{"compound": "Bi2 O7 Si2", "space_group": "Fd3̄m, #227", "method": "ML-DD-r2SCANH with spin-orbit coupling", "DD-r2SCANH minimum direct gap minus fundamental gap [eV]": 0.188}
{"compound": "Mg4 N4 Zr1", "space_group": "P1̄, #2", "method": "ML-DD-r2SCANH with spin-orbit coupling", "DD-r2SCANH minimum direct gap minus fundamental gap [eV]": 0.096}
{"compound": "Na2V4O11", "space_group": "C2/m", "method": "ML-DD-r2SCANH", "DD-r2SCANH minimum direct gap minus fundamental gap [eV]": 0.162}
{"compound": "Bi6 Ca5 O14", "space_group": "Cmc2₁, #36", "method": "ML-DD-r2SCANH with spin-orbit coupling", "DD-r2SCANH minimum direct gap minus fundamental gap [eV]": 0.060}